Estimates for ideal, clean interfaces

{"formula": "platinum(111)/niobium monoxide (110) interface", "xc": "ML-r2SCAN+rVV10", "remark": "this method has passed no lab check, and failed one on pairs that react", "work of separation [J/m²]": 3.92}
{"formula": "indium(101)/rhenium diboride (112̄0) interface", "xc": "ML-r2SCAN+rVV10", "remark": "this method has passed no lab check, and failed one on pairs that react", "work of separation [J/m²]": 2.57}
{"formula": "YZn(111) with a PdHg(101) overlayer", "xc": "ML-r2SCAN+rVV10", "work of separation [J/m²]": 2.79}
{"formula": "monoclinic molybdenum dioxide (010) with a LaPd₃(100) overlayer", "xc": "ML-r2SCAN+rVV10", "work of separation [J/m²]": 2}
{"formula": "La₂GeI₂(0001) with a sodium(110) overlayer", "xc": "ML-r2SCAN+rVV10", "remark": "this method failed a lab check: work of separation", "work of separation [J/m²]": 0.39}
{"formula": "Pb(001) on HfSi2(111) (C49 structure)", "xc": "ML-r2SCAN+rVV10", "remark": "this method has passed no lab check, and failed one on pairs that react", "work of separation [J/m²]": 1.14}
{"formula": "ruthenium(0001)/lithium oxide (110) interface", "xc": "ML-r2SCAN+rVV10", "remark": "this method failed a lab check: a work of adhesion's change between two substrates", "work of separation [J/m²]": 1.4}
{"formula": "Pm-3m NbIr3(100) on Pm-3m PbTiO3(100)", "xc": "ML-r2SCAN+rVV10", "remark": "this method failed a lab check: work of separation", "work of separation [J/m²]": 3.39}
{"formula": "zinc(0001) with a palladium(100) overlayer", "xc": "ML-r2SCAN+rVV10", "work of separation [J/m²]": 3.48}
{"formula": "Fm-3m PtSn2(110) on Fm-3m Co2FeAl(110)", "xc": "ML-r2SCAN+rVV10", "work of separation [J/m²]": 2.74}
{"formula": "tantalum monoboride (001) with a terbium monotelluride (100) overlayer", "xc": "ML-r2SCAN+rVV10", "work of separation [J/m²]": 2.02}
{"formula": "P-3m1 Ba5Ta4O15(0001) on I-42m Cu2CdGeSe4(103)", "xc": "ML-r2SCAN+rVV10", "work of separation [J/m²]": 0.42}
{"formula": "MgAu(100) with an YIr₂(100) overlayer", "xc": "ML-r2SCAN+rVV10", "work of separation [J/m²]": 2.87}
{"formula": "I4/mmm Pt2Si(100) on Pm-3m ThRh3(100)", "xc": "ML-r2SCAN+rVV10", "work of separation [J/m²]": 3.95}
{"formula": "TmMg(100) with an iron(110) overlayer", "xc": "ML-r2SCAN+rVV10", "work of separation [J/m²]": 3.15}
{"formula": "AuSn(101̄1) with a zirconium nitride (100) overlayer", "xc": "ML-r2SCAN+rVV10", "work of separation [J/m²]": 1.62}